Machine-learning estimates (not simulated directly)

crystal; symmetry; case; theory; result
cubic ZnSc4Se; F-43m; neutral vacancy on the Sc sublattice (VSc), scandium-rich environment; ML-r²SCAN; formation energy 1.2 eV
orthorhombic AlScZnO4; Imma; (001)-oriented surface; an ML model of the study of adsorption in HSE06+D4 (starting from r2SCAN's structures); HSE06-D4 adsorption energy of CO -0.7 eV